1. ZrB2–c-BN(110) interface: ML-r2SCAN with HSE06 band edges (remark: this method failed a lab check) electron Schottky barrier 3.10 eV
2. NiSi2–6H-SiC(0001) interface: ML-r2SCAN with HSE06 band edges (remark: this method failed a lab check) electron Schottky barrier 0.82 eV
3. Ti2Ga–O-terminated diamond(110) interface: ML-r2SCAN with HSE06 band edges (remark: this method failed a lab check) electron Schottky barrier 2.95 eV
4. PdSn–AlN(0001) interface: ML-r2SCAN with HSE06 band edges (remark: this method failed a lab check) electron Schottky barrier 2.56 eV
5. Er3Si5–AlN(0001) interface: ML-r2SCAN with HSE06 band edges (remark: this method failed a lab check; 4f levels left out) electron Schottky barrier 2.59 eV
6. Nb5Sb4–SiGe(110) interface: ML-r2SCAN with HSE06 band edges (remark: this method failed a lab check) electron Schottky barrier 0.66 eV
7. CaBi2–c-BN(001) interface: ML-r2SCAN with HSE06 band edges (remark: this method failed a lab check) electron Schottky barrier 3.28 eV
8. Y–6H-SiC(000-1) interface: ML-r2SCAN with HSE06 band edges (remark: this method failed a lab check) electron Schottky barrier 1.99 eV
9. ZrNi2Si2 on Cd2SeTe(001): ML-r2SCAN with HSE06 band edges (remark: this method failed a lab check) electron Schottky barrier 0.09 eV
10. Hf–AlN(0001) interface: ML-r2SCAN with HSE06 band edges (remark: this method failed a lab check) electron Schottky barrier 2.99 eV
11. YAu–Ge(001) interface: ML-r2SCAN with HSE06 band edges (remark: this method failed a lab check) electron Schottky barrier 0.22 eV
12. TaB2 on 3C-SiC(110): ML-r2SCAN with HSE06 band edges (remark: this method failed a lab check) electron Schottky barrier 0.64 eV
13. MoNi3–InGaP2(001) interface: ML-r2SCAN with HSE06 band edges (remark: this method failed a lab check) electron Schottky barrier 0.86 eV
14. LaNi3–GaN(10-10) interface: ML-r2SCAN with HSE06 band edges (remark: this method failed a lab check) electron Schottky barrier 1.09 eV
15. Ta2Si–α-Ga2O3(11-20) interface: ML-r2SCAN with HSE06 band edges (remark: this method failed a lab check) electron Schottky barrier 0.30 eV
16. LaPd5–AlGaN2(0001) interface: ML-r2SCAN with HSE06 band edges (remark: this method failed a lab check) electron Schottky barrier 1.59 eV